Within ML-DFT (r2SCAN), KBi₅Nb₄O₁₈ (Cm) is found to have an electron effective mass of 1.66 electron masses. Within ML-r2SCAN+rVV10, MgZnGe₂As₃P (P1) is found to have an electron effective mass of 0.190 electron masses. trirutile-type nickel(II) antimonate was studied in ML-r2SCAN+U, where its electron effective mass equals 0.29 electron masses. Within ML-r2SCAN+rVV10, without spin-orbit coupling, over all directions, MgLa2Te2S2 (R-3m) is found to have an electron effective mass of 0.66 electron masses. Si₆H₈F₅AsSe (P-1) was studied in ML-r2SCAN+rVV10, where its electron effective mass equals 1.25 electron masses. SmAgS₂ (P4₃2₁2) was studied in ML-DFT (r2SCAN), where its electron effective mass equals 0.77 electron masses. K₂Ca(NO₂)₄ (C2/m) was studied in ML-DFT (r2SCAN), where its electron effective mass equals 6.9 electron masses. Within ML-DFT (r2SCAN), Y4Te3Se3O24 (Pcca) is found to have an electron effective mass of 0.79 electron masses. Within ML-r2SCAN+rVV10, MgZr₃BiTeI₁₂ (P-1) is found to have an electron effective mass of 2.64 electron masses. As18H22Bi4O4 (P-1) was studied in ML-r2SCAN+rVV10, where its electron effective mass equals 0.83 electron masses. Within ML-r2SCAN+rVV10, Yb(IO₃)₃·2H₂O (P-1) is found to have an electron effective mass of 44 electron masses. C₉H₁₈Se₂O (P2₁) was studied in ML-r2SCAN+rVV10, where its electron effective mass equals 4.0 electron masses. Ba₃CuCa₂Te₂O₁₂ (P-4m2) was studied in ML-DFT (r2SCAN), where its electron effective mass equals 4.8 electron masses. Within ML-r2SCAN+rVV10, Ba₃SrPbCl₁₀ (P3) is found to have an electron effective mass of 2.51 electron masses. C₁₂As₂₀CoN₆O₈S₂ (C2/m) was studied in ML-r2SCAN+rVV10, where its electron effective mass equals 3.9 electron masses. Within ML-r2SCAN+rVV10, ZnGa(CN₂)N (P3m1) is found to have an electron effective mass of 0.42 electron masses. Within ML-DFT (r2SCAN), SrF₃ (P2₁/m) is found to have an electron effective mass of 9.0 electron masses. Within ML-r2SCAN+rVV10, Ag₂AuTaS₄ (Pmn2₁) is found to have an electron effective mass of 0.74 electron masses. MnSbF4 (Pm) was studied in ML-r2SCAN+U, where its electron effective mass equals 0.92 electron masses. RaY₂F₈ (C2/m) was studied in ML-DFT (r2SCAN), where its electron effective mass equals 0.80 electron masses. K₁₂V₄TeSe₇O₈ (P-1) was studied in ML-DFT (r2SCAN), where its electron effective mass equals 10.5 electron masses. Within ML-r2SCAN+rVV10, Ca4As2O (P21/m) is found to have an electron effective mass of 0.37 electron masses. Within ML-r2SCAN+rVV10, BaSr₂MnS₄ (Cmcm) is found to have an electron effective mass of 0.64 electron masses. ZnInAlTe3Se (P1) was studied in ML-r2SCAN+rVV10, where its electron effective mass equals 0.29 electron masses. Ca₂LuSbO₆ (R-3) was studied in ML-DFT (r2SCAN), where its electron effective mass equals 0.47 electron masses. Within ML-r2SCAN+rVV10, KAl(C₂O₄)₂·2H₂O (P6₂22) is found to have an electron effective mass of 8.5 electron masses. Within ML-r2SCAN+rVV10, DyCuS₂ (Pnma) is found to have an electron effective mass of 0.77 electron masses. Within ML-r2SCAN, without spin-orbit coupling, over all directions, Zn₃Bi₂B₉As₃S₁₅ (P1) is found to have an electron effective mass of 0.63 electron masses. Within ML-r2SCAN+rVV10, GaPoBr (Pnnm) is found to have an electron effective mass of 0.205 electron masses. RhPBr2 (Cmce) was studied in ML-r2SCAN+rVV10, where its electron effective mass equals 0.86 electron masses. Within ML-HSE06 with spin-orbit coupling where it matters, over all directions, RbInSb (C2/m) (carriers: both) is found to have an electron effective mass of 0.199 electron masses. Within ML-r2SCAN+rVV10, RbK₃Ag₂Bi₂ (Pm) is found to have an electron effective mass of 0.29 electron masses.